Q: What does ML-HSE06 give for SnGeSi2 in I-42d?
A: The predicted band gap is 1.00 eV.

Q: What does ML-HSE06 give for rhombohedral Ba<sub>3</sub>Ra<sub>3</sub>Sb<sub>4</sub>Se<sub>8</sub>O<sub>8</sub> in R-3m?
A: The predicted band gap is 1.99 eV.